According to ML-DFT (r2SCAN), Rh3PtIn3Ge2 (P-62m, hexagonal) has a bulk modulus B0 of 150 GPa.
At the ML-r2SCAN+U level, LiCu2GaO4 (Cmmm) shows a bulk modulus B0 of 152 GPa.
At the ML-DFT (r2SCAN) level, NbPt2Cu (Pmmn, orthorhombic) shows a bulk modulus B0 of 245 GPa.
At the ML-r2SCAN+rVV10 level, BiSc2O5 (Cc) shows a bulk modulus B0 of 147 GPa.
At the ML-r2SCAN+U level, Rb2Al6CoO12 (I212121, orthorhombic) shows a bulk modulus B0 of 91 GPa.
According to ML-r2SCAN+rVV10, In2SnAs (P-4m2, tetragonal) has a bulk modulus B0 of 48 GPa.
At the ML-DFT (r2SCAN) level, Ba4PtAu2 (C2/m, monoclinic) shows a bulk modulus B0 of 23 GPa.
At the ML-DFT (r2SCAN) level, Mo16PdPt3RhW15 (I4mm, tetragonal) shows a bulk modulus B0 of 295 GPa.